compound & symmetry & system & theory & remark & result \\
\hline
LaPt4N & P6/mmm & - & ML-r2SCAN, quasi-harmonic to first order & - & average linear CTE at 300 K (r2SCAN) 9 ppm/K \\
rhombohedral RbPrSe2(10-14)/hexagonal MoSe2(0001) & - & - & ML-r2SCAN+rVV10 with HSE06 band edges & 4f levels left out & E_v(RbPrSe2) - E_v(MoSe2) 0.2 eV \\
C8H12MnN10O2 & Cc, monoclinic & - & ML-r2SCAN & - & effective hole mass 24 m_0 \\
intermetallic Sc2In & P63/mmc, hexagonal & (11-28) slab & ML-PBEsol & - & work function 3.6 eV \\
KZnBr3 & P63/mmc & - & ML-r2SCAN & without LO-TO splitting & highest phonon wavenumber at q = 0 (without LO–TO splitting) 233 cm^-1 \\
monolayer α-In2Se3 (tetrahedral In down) on VTe2 & - & - & ML-r2SCAN+rVV10 with HSE06 band edges & this method failed a lab check & Φ_Bn 0.9 eV \\
LaMg & Pm-3m & - & ML-r2SCAN & - & E_f -0.1 eV atom⁻¹ \\
cubic VN(100) on tetragonal AcOBr(001) & - & - & ML-r2SCAN+rVV10 & this method failed a lab check & work of separation W_sep 0.4 J/m^2 \\
intermetallic Mg2Fe2Co5Pt16 & Cm, monoclinic & - & ML-r2SCAN & - & E_f -0.3 eV atom⁻¹ \\
Na2H2P2O6·6H2O & C2/c & - & ML-r2SCAN+rVV10 & without LO-TO splitting & highest phonon wavenumber at q = 0 (without LO–TO splitting) 3585 cm^-1 \\
amorphous Hf43Al39La18 oxide & - & - & ML-r2SCAN & a learned potential made the glass & static dielectric constant 16 \\
monolayer ZrNCl on Os(0001) & - & - & ML-r2SCAN+rVV10 with HSE06 band edges & this method failed a lab check & Φ_Bn 0.4 eV \\
trigonal MgCl2(0001)/orthorhombic LiC(101) & - & - & ML-r2SCAN+rVV10 with HSE06 band edges & - & E_v(MgCl2) - E_v(LiC) -2.8 eV \\
MoN/c-BN(001) & - & - & ML-r2SCAN with HSE06 band edges & this method failed a lab check & Φ_Bn 3.9 eV \\
face-centered cubic Pd & - & Te in dilute solid solution & ML-r2SCAN & - & solution energy E_sol (elemental solute reference) -0.8 eV \\
(Ga,U)O_x-inserted amorphous SiO2/HfO2 (inserted cations: 50% Ga, 50% U) & - & - & ML-r2SCAN & a learned potential made the glass; this method failed a lab check; the HfO2 is largely crystalline & threshold voltage shift -0.03 V \\
ε-GaSe(0001)/orthorhombic Cd2GeAs4(100) & - & - & ML-r2SCAN+rVV10 with HSE06 band edges & - & E_v(GaSe) - E_v(Cd2GeAs4) -0.6 eV \\
Ga–As–S glass (32 at.% Ga, 29 at.% As and 39 at.% S) & - & - & ML-r2SCAN+rVV10 & a learned potential made the glass & formation energy -0.4 eV atom⁻¹ \\
BaCaBiSbO6 & P222, orthorhombic & - & ML-r2SCAN, quasi-harmonic to first order & - & average linear CTE at 300 K (r2SCAN) 10 ppm/K \\
BaIr4Se8 & C2/m & - & ML-r2SCAN+rVV10 & - & shear modulus μ 51 GPa \\
HfSi2/ZnO(10-10) & - & - & ML-r2SCAN with HSE06 band edges & this method failed a lab check & Φ_Bn -0.4 eV \\
LiAg2(BiF4)F2 & P1, triclinic & - & ML-r2SCAN & - & electron band mass 1.4 m_0 \\
Mg2AgAl & Amm2 & (001) surface & ML-r2SCAN & - & r²SCAN ΔE_ads(H) -0.1 eV \\
β-AlIn0.25Ga0.75O3/β-Ga2O3 on β-Al1.25Ga0.75O3(−201) & - & - & an ML model of a dielectric-dependent hybrid + SOC & this method failed a lab check & E_c(β-Ga2O3) - E_c(β-AlIn0.25Ga0.75O3) -0.6 eV \\